Estimated by a model fitted to DFT

crystal & theory & remark & ideal work of separation [J m-2] \\
\hline
Cu$_{6}$Sn$_{5}$ (100)/Ni (100) & ML-predicted r²SCAN+rVV10 & - & 3.26 \\
Pb (111)/NaH (100) & ML-predicted r²SCAN+rVV10 & this method failed a lab check: work of separation & 0.36 \\
Ti$_{2}$AlC (0001)/Tm (10-11) & ML-predicted r²SCAN+rVV10 & - & 3.05 \\
Sb (01-15)/LiTl (100) & ML-predicted r²SCAN+rVV10 & - & 1.03 \\
Pbam PbZrO3(001) on P4/nmm PbClF(001) & ML-predicted r²SCAN+rVV10 & - & 1.01 \\
HfSi (210) (FeB type) covered by NiAl (110) & ML-predicted r²SCAN+rVV10 & this method has passed no lab check, and failed one on pairs that react & 2.89 \\
Si (111)/TlSbTe$_{2}$ (0001) & ML-predicted r²SCAN+rVV10 & - & 0.74 \\
Mo$_{2}$C (101)/IrO$_{2}$ (100) & ML-predicted r²SCAN+rVV10 & - & 4.12 \\
C2/m AlNbO4(001) on R-3m RbNdO2(0001) & ML-predicted r²SCAN+rVV10 & - & 0.48 \\
trigonal SiO$_{2}$ (10-10)/AlSb (110) & ML-predicted r²SCAN+rVV10 & - & 1.79 \\
TmIn$_{3}$ (100)/ZnGa$_{2}$S$_{4}$ (100) & ML-predicted r²SCAN+rVV10 & this method failed a lab check: work of separation & 1.21 \\
Ta-ended TaN (10−11) (tungsten carbide structure) covered by Ir (001) & ML-predicted r²SCAN+rVV10 & this method has passed no lab check, and failed one on pairs that react & 5.92 \\